Estimates from a network trained on simulations for real and hypothetical materials.

[ML-r2SCAN with HSE06 band edges] W2La2O9 in No. 2, point defect Ru_W (remark: further charges may be stable): transition level above valence band (0/-1) = 1.83 eV
[ML-r2SCAN with HSE06 band edges] GaCa3As3 in No. 64, point defect V_As (remark: further charges may be stable): transition level above valence band (0/-1) = 1.18 eV